At the ML-r2SCAN+U+rVV10 level, the (112̄4) rubidium manganese bromide surface in P6₃/mmc (from the bulk band edges) shows an IP of 6.60 eV. According to ML-hybrid DFT (HSE06), the (0001) surface of RbCs2TbV2O8 in P-3m1 (from the bulk band edges) (remark: 4f levels left out) has an IP of 6.66 eV. According to ML-hybrid DFT (HSE06), the (010) surface of In5P3Te3 in Pc (from the bulk band edges) has an IP of 5.09 eV. According to ML-DFT (r2SCAN), the (112̄0) BaHfN₂ surface in R3̄c (from the bulk band edges) has an IP of 2.44 eV.